compound, space group, case, method, remark, result
a-Te0.48Ta0.3Bi0.17Al0.05O2.04, -, -, ML-r²SCAN with HSE06's shift, a learned potential made the glass; this method failed a lab check, estimated optical band gap (Tauc) 3.84 eV
Pnnm RuP2(010) on Fm-3m Mg2Si(111), -, -, ML-r²SCAN+rVV10 with HSE06 band edges, -, valence band lineup (RuP2 measured from Mg2Si) -0.78 eV
amorphous Ga84Lu16 oxide, -, -, ML-r²SCAN with HSE06's shift, a learned potential made the glass; this method failed a lab check, estimated optical band gap (Tauc) 3.61 eV
Mn3MoO6, C2/c, -, ML-r2SCAN, -, ε∞ 6.21
MgPdAl, Cmcm, (130) facet, ML-r2SCAN, -, vacuum work function 4.09 eV
LiZnSb, Pnma, -, ML-r2SCAN, -, estimated band gap Eg 0.50 eV
β-In0.5Al0.5GaO3/β-AlGa0.75In0.25O3 on a (010) β-Al0.5Ga1.5O3 substrate, -, -, an ML model of a dielectric-dependent hybrid + spin-orbit coupling, this method failed a lab check, conduction band lineup (β-AlIn0.25Ga0.75O3 measured from β-Al0.5In0.5GaO3) 0.79 eV
Y8Ti3Te4Se, R-3m, -, ML-r²SCAN+rVV10, -, incompressibility 65 GPa
ZrAu2Zn, Fm-3m, "neutral V_Zr, Zr-rich", ML-r2SCAN, -, defect formation enthalpy ΔHf 1.82 eV
Pd(100)/MgGeAs2(001) stack, -, -, ML-r²SCAN+rVV10, this method failed a lab check, work per unit area to separate the interface into two free surfaces 3.24 J m⁻²
In0.625Ga0.375As0.875P0.125/In0.0625Al0.5Ga0.4375As0.6875Sb0.3125 on a (001) In0.625Al0.375As substrate, -, -, ML-HSE06 + spin-orbit coupling, this method failed a lab check, conduction band lineup (In0.0625Al0.5Ga0.4375As0.6875Sb0.3125 measured from In0.625Ga0.375As0.875P0.125) 0.79 eV
RhW, Cmmm, (110) facet, an ML model of the study of adsorption in HSE06+D4 (starting from r²SCAN's structures), -, ΔE_ads of H (HSE06-D4) -0.91 eV
ordered SrMgTa0.5Nb0.5GaN4, Pmn21, V_Nb, ML-DD-RSH-CAM, further charges may be stable, (0/−) defect level above the top of the valence band 2.95 eV
amorphous Ge17Se40S43, -, -, ML-r²SCAN+D3, a learned potential made the glass, form. energy -0.08 eV per atom
a-Ge51Te19S30 (at.%), -, -, ML-r2SCAN, a learned potential made the glass, static dielectric constant 23.7
crystalline MoSr/a-HfO2 interface, -, -, ML-r2SCAN, a learned potential made the glass, unrelaxed Wad 2.81 J m⁻²
face-centered cubic silver, -, dilute Mg impurity, ML-r2SCAN, -, heat of solution ΔH_sol from the pure element -0.55 eV
Ga0.8125In0.1875As/In0.1875Ga0.8125As0.5625Sb0.4375 on a (110) In0.25Ga0.75As substrate, -, -, ML-HSE06 + spin-orbit coupling, this method failed a lab check, valence band lineup (In0.1875Ga0.8125As measured from In0.1875Ga0.8125As0.5625Sb0.4375) -0.56 eV
Cd4ZnBr10, R-3m, -, ML-r²SCAN+rVV10, -, incompressibility 22.7 GPa
LaSbS3, R3m, (11-20) facet, ML-r²SCAN+rVV10, -, γ_surf 0.57 J m⁻²
SrZnGa2S5, P21/c, -, ML-r2SCAN, -, ε(0) 10.8
"a-Ti–Te–Ba–O (19.6 at.% Ti, 8.9 at.% Te, 7.1 at.% Ba and 64.3 at.% O)", -, -, ML-r²SCAN+rVV10, a learned potential made the glass, energy of formation from the elements -2.77 eV per atom
CsK2SeO4F, I4/mcm, -, ML-r2SCAN, -, mh* 6.7 mₑ
CaFe4O6, Cmcm, -, ML-r²SCAN+U, without LO-TO splitting, highest-frequency Γ mode without LO–TO splitting 644 cm-1